Approximate values from a learned model for real and hypothetical materials (not simulated directly).

compound, space group, functional, shear modulus [GPa]
Mo7S8, P-1, ML-r2SCAN, 42.3
Mg16Cu2Ni3, I4/m, ML-r2SCAN, 27.2
Ag3RhIr2, Cmcm, ML-r2SCAN, 62
CaMgNi3B, P6/mmm, ML-r2SCAN+rVV10, 58